Estimates for ideal, clean interfaces

film of ThNi2(10-11) on PdSi(101) by surrogate r²SCAN+rVV10 -> work of separation per unit area 2.81 J/m^2
Fm-3m Rb2O(111) on Pnma Sb2Se3(100) by surrogate r²SCAN+rVV10 -> work of separation per unit area 0.33 J/m^2
Pm-3m FeNi3(100) on P42/n Nb3Si(100) by surrogate r²SCAN+rVV10 -> work of separation per unit area 4.53 J/m^2
film of VB(010) on ErMg(100) by surrogate r²SCAN+rVV10 -> work of separation per unit area 3.46 J/m^2
R-3m Bi(0001) on I4/mmm Gd2BiO2(103) by surrogate r²SCAN+rVV10 -> work of separation per unit area 0.57 J/m^2
Cmcm CaAg(001) on Fd-3m ZrW2(100) by surrogate r²SCAN+rVV10 -> work of separation per unit area 2.53 J/m^2
film of Ti3AlC(100) on ZnF2(100) by surrogate r²SCAN+rVV10 (remark: this method failed a lab check: work of separation) -> work of separation per unit area 1.74 J/m^2
film of TiSe(10-10) on V5Si3(100) by surrogate r²SCAN+rVV10 -> work of separation per unit area 2.66 J/m^2
Pm-3m Ni3Ge(110) on P63/mmc Cr2AlC(0001) by surrogate r²SCAN+rVV10 -> work of separation per unit area 5.21 J/m^2
film of Pd3Sn(111) on WS2(0001) by surrogate r²SCAN+rVV10 (remark: this method failed a lab check: work of separation) -> work of separation per unit area 0.71 J/m^2
film of MgPd(110) on NbAs(001) by surrogate r²SCAN+rVV10 -> work of separation per unit area 3.05 J/m^2
F-43m InP(100) on Fm-3m RbF(100) by surrogate r²SCAN+rVV10 -> work of separation per unit area 0.46 J/m^2
Fm-3m Pb(100) on Pbcn Mo2C(111) by surrogate r²SCAN+rVV10 -> work of separation per unit area 2.36 J/m^2
film of MgB2(10-11) on fcc Co(100) by surrogate r²SCAN+rVV10 -> work of separation per unit area 3.63 J/m^2
film of Dy(10-10) on PdGe(101) by surrogate r²SCAN+rVV10 -> work of separation per unit area 3.16 J/m^2
film of YAg(110) on Ba2OTe(001) by surrogate r²SCAN+rVV10 (remark: this method failed a lab check: work of separation) -> work of separation per unit area 0.65 J/m^2